Approximate values from a learned model for known or invented materials

ML-r2SCAN+rVV10 run on amorphous Al79Ta11Lu10 oxide (remark: a learned potential made the glass) finished: mass density (ρ) = 4.72 g/cm^3